Every entry in this file is a machine-learned estimate of what the listed functional would return, not a calculated or measured result. Some random noise has been added.

If you need the segregation energy per atom (most stable interface position minus a position inside the semiconductor) for a substitutional In atom in the interfacial region of tungsten (bcc)/silicon(110) (remark: an idealized interface), ML-predicted r2SCAN meta-GGA gives about -1.6 eV.
Note that the ML-predicted HSE06 hybrid DFT binding energy Eb (> 0 is attractive) for neutral pair from neutral constituents for a substitutional aluminum impurity adjacent to a substitutional vanadium impurity in diamond-cubic germanium is about 0.58 eV.
The ML-predicted r2SCAN meta-GGA result for the segregation energy (negative when the best interface site is more stable than a site inside the semiconductor) of PdCoO2 on silicon(111) with a single Zn interstitial at the interface (remark: an idealized interface) is about -2.3 eV.
Property: work of separation after relaxation; system: magnesium(0001) in contact with lanthanum hexaboride (111) across an interface containing F at 1.23 monolayer coverage (remark: this method has passed no lab check, and failed one on pairs that react); ML-predicted r²SCAN+rVV10 value: 0.9 J/m^2.
For the interface segregation energy (referenced to the dopant inside the semiconductor, negative if the best interface site attracts it) of one Se atom in place of a host Si atom placed at the zirconium monogermanide (FeB type)-on-silicon(111) interface (remark: an idealized interface), ML-predicted r2SCAN meta-GGA yields -1.9 eV.
When the gold(111)-on-strontium oxide (001) interface carrying Zr at an areal density of 10.6 nm^-2 (remark: this method failed a lab check: a work of adhesion's change between two substrates) is treated with ML-predicted r²SCAN+rVV10, the work of adhesion (energy per area to part the interface into relaxed surfaces, leaving the impurity where the energy is lower) is 1.8 J/m^2.
Evaluating the dopant segregation energy for Zn on the Ge sublattice at the germanium(100) face beneath a layer of calcium monosilicide (remark: an idealized interface) with ML-predicted r2SCAN meta-GGA gives -0.85 eV.
At the ML-predicted HSE06 hybrid DFT level, the neutral-state binding energy for single-layer molybdenum disulfide containing Bi on the S sublattice and a single S adatom as nearest neighbours is 0.4 eV.
For a Na atom occupying a Ga lattice site next to an Au atom occupying a Ga lattice site in cubic GaAs, we find the ML-predicted HSE06 hybrid DFT binding energy (positive if they attract) (between neutral defects) to be 0.40 eV.
If you need the binding energy of the complex for neutral defects (positive if bound) for the complex formed by an In vacancy defect and an As substitutional on Ga in InGaZnO4 (IGZO) (P2/m, long-range-ordered alloy), ML-predicted HSE06 hybrid DFT gives about 4.0 eV.
Q: What is the ML-predicted HSE06 hybrid DFT binding energy of the complex for neutral pair from neutral constituents (positive if bound) for a defect pair of a S substitutional on O and a Bi substitutional on O (SO–BiO) in B4 ZnO? A: about -0.57 eV.
As for oxygen at a substitutional site adjacent to iron at a substitutional site in carbon (Fd-3m, #227), the pairing energy for neutral defects (energy released on pairing) with ML-predicted HSE06 hybrid DFT comes out at about 5.6 eV.
For cobalt aluminide (110) deposited over H impurities at 9.8e14 cm⁻² on baddeleyite-structured zirconia(-111) (remark: not checked against measurements), we find the ML-predicted r2SCAN meta-GGA work of separation after relaxation to be about 0.4 J/m^2.
Turning to one Al atom in an interstitial position at the junction of LaGa2 and germanium(100) (remark: an idealized interface), the ML-predicted r2SCAN meta-GGA best-site segregation energy amounts to about -2.2 eV.
For a vacancy whose nearest neighbours include three P in Ge (germanium) with the H_i defect attached, the ML-predicted HSE06 hybrid DFT capture energy (drop in energy on adding one neutral interstitial to the neutral cluster) is 2.2 eV.
ML-predicted r2SCAN meta-GGA bulk-to-interface transfer energy (dopant energy at the best interface site minus that in the semiconductor) for Nb at an interstitial site at the junction of Ir2Si and germanium(111) (remark: an idealized interface): about -3.10 eV.
The ML-predicted r2SCAN meta-GGA result for the bulk-to-interface segregation energy of the Ag interstitial at the scandium monosilicide (CrB type)/SiGe(110) interface (remark: an idealized interface) is -2.7 eV.
